{"formula": "BeSnP2", "sg": "I-42d", "xc": "ML-r²SCAN, quasi-harmonic to first order", "r2SCAN-calculated average linear thermal expansivity at T = 300 K [10⁻⁶/K]": 5.5}
{"formula": "Hf2GeO6", "sg": "Pca2_1", "xc": "ML-r²SCAN, quasi-harmonic to first order", "r2SCAN-calculated average linear thermal expansivity at T = 300 K [10⁻⁶/K]": 5.8}
{"formula": "ordered Ba0.5Ca0.5Mg", "sg": "P4/mmm", "xc": "ML-r²SCAN", "orientation-averaged linear expansion coefficient α(300 K) [10⁻⁶/K]": 21.3}
{"formula": "KAl11O17", "sg": "P6_3/mmc", "xc": "ML-r²SCAN", "orientation-averaged linear expansion coefficient α(300 K) [10⁻⁶/K]": 5.1}
{"formula": "Cu2CdSiTe4", "sg": "I-42m", "xc": "ML-r²SCAN+rVV10", "orientation-averaged linear expansion coefficient α(300 K) [10⁻⁶/K]": 8.8}
{"formula": "La2NpO6", "sg": "P1", "xc": "ML-r²SCAN", "orientation-averaged linear expansion coefficient α(300 K) [10⁻⁶/K]": 8.9}
{"formula": "CaIr2Li2", "sg": "I4/mmm", "xc": "ML-r²SCAN", "orientation-averaged linear expansion coefficient α(300 K) [10⁻⁶/K]": 14.5}
{"formula": "Li12Ca9Sn6N19", "sg": "R3m", "xc": "ML-r²SCAN, quasi-harmonic to first order", "r2SCAN-calculated average linear thermal expansivity at T = 300 K [10⁻⁶/K]": 12.8}
{"formula": "Ca2Pd2In", "sg": "C2/c", "xc": "ML-r²SCAN, quasi-harmonic to first order", "r2SCAN-calculated average linear thermal expansivity at T = 300 K [10⁻⁶/K]": 14.5}
{"formula": "ordered Ta0.5Nb0.5B2", "sg": "P6/mmm", "xc": "ML-r²SCAN, quasi-harmonic to first order", "r2SCAN-calculated average linear thermal expansivity at T = 300 K [10⁻⁶/K]": 6.2}
{"formula": "Y2Ag15Mg2", "sg": "R-3m", "xc": "ML-r²SCAN, quasi-harmonic to first order", "r2SCAN-calculated average linear thermal expansivity at T = 300 K [10⁻⁶/K]": 18.5}
{"formula": "RaAl2O4", "sg": "P2_1", "xc": "ML-r²SCAN", "orientation-averaged linear expansion coefficient α(300 K) [10⁻⁶/K]": 7.1}
{"formula": "Mg2TiO4", "sg": "Imma", "xc": "ML-r²SCAN, quasi-harmonic to first order", "r2SCAN-calculated average linear thermal expansivity at T = 300 K [10⁻⁶/K]": 8.6}
{"formula": "Rb2RhAgH6", "sg": "Pmm2", "xc": "ML-r²SCAN, quasi-harmonic to first order", "r2SCAN-calculated average linear thermal expansivity at T = 300 K [10⁻⁶/K]": 25.4}
{"formula": "Sr4N2O9", "sg": "P-3c1", "xc": "ML-r²SCAN, quasi-harmonic to first order", "r2SCAN-calculated average linear thermal expansivity at T = 300 K [10⁻⁶/K]": 16.2}
{"formula": "SrNiIn6", "sg": "P4/mmm", "xc": "ML-r²SCAN, quasi-harmonic to first order", "r2SCAN-calculated average linear thermal expansivity at T = 300 K [10⁻⁶/K]": 17.1}
{"formula": "Pd2SnO6", "sg": "P-31m", "xc": "ML-r²SCAN, quasi-harmonic to first order", "r2SCAN-calculated average linear thermal expansivity at T = 300 K [10⁻⁶/K]": 5.7}
{"formula": "Rb2Nb3O5Cl7", "sg": "C2/c", "xc": "ML-r²SCAN, quasi-harmonic to first order", "r2SCAN-calculated average linear thermal expansivity at T = 300 K [10⁻⁶/K]": 21.6}
{"formula": "Pt2ZnAl", "sg": "P4/mmm", "xc": "ML-r²SCAN", "orientation-averaged linear expansion coefficient α(300 K) [10⁻⁶/K]": 11.9}
{"formula": "m-LaVO4", "xc": "ML-r²SCAN", "orientation-averaged linear expansion coefficient α(300 K) [10⁻⁶/K]": 8.0}
{"formula": "Hf2N2Po", "sg": "Immm", "xc": "ML-r²SCAN, quasi-harmonic to first order", "r2SCAN-calculated average linear thermal expansivity at T = 300 K [10⁻⁶/K]": 6.5}
{"formula": "Ti4Ni4BOs3", "sg": "P-31m", "xc": "ML-r²SCAN, quasi-harmonic to first order", "r2SCAN-calculated average linear thermal expansivity at T = 300 K [10⁻⁶/K]": 7.7}
{"formula": "IrSc2", "sg": "I4/mcm", "xc": "ML-r²SCAN", "orientation-averaged linear expansion coefficient α(300 K) [10⁻⁶/K]": 10.4}
{"formula": "TaFe4Si", "sg": "P63mc", "xc": "ML-r²SCAN, quasi-harmonic to first order", "r2SCAN-calculated average linear thermal expansivity at T = 300 K [10⁻⁶/K]": 8.3}
{"formula": "Fe5Sn6", "sg": "P6/mmm", "xc": "ML-r²SCAN", "orientation-averaged linear expansion coefficient α(300 K) [10⁻⁶/K]": 15.4}
{"formula": "NiB4", "sg": "Pnnm", "xc": "ML-r²SCAN", "orientation-averaged linear expansion coefficient α(300 K) [10⁻⁶/K]": 6.9}
{"formula": "M-ErTaO4", "xc": "ML-r²SCAN", "orientation-averaged linear expansion coefficient α(300 K) [10⁻⁶/K]": 8.3}
{"formula": "La21O24F5", "sg": "P312", "xc": "ML-r²SCAN, quasi-harmonic to first order", "r2SCAN-calculated average linear thermal expansivity at T = 300 K [10⁻⁶/K]": 8.8}
{"formula": "BaSn4O9", "sg": "C2/c", "xc": "ML-r²SCAN, quasi-harmonic to first order", "r2SCAN-calculated average linear thermal expansivity at T = 300 K [10⁻⁶/K]": 5.6}
{"formula": "La3Ni2P2N3", "sg": "I4/mmm", "xc": "ML-r²SCAN", "orientation-averaged linear expansion coefficient α(300 K) [10⁻⁶/K]": 9.8}
{"formula": "Zr6Pt7Pd16", "sg": "Cm", "xc": "ML-r²SCAN", "orientation-averaged linear expansion coefficient α(300 K) [10⁻⁶/K]": 9.8}
{"formula": "LaScZn17", "sg": "R3m", "xc": "ML-r²SCAN, quasi-harmonic to first order", "r2SCAN-calculated average linear thermal expansivity at T = 300 K [10⁻⁶/K]": 18.4}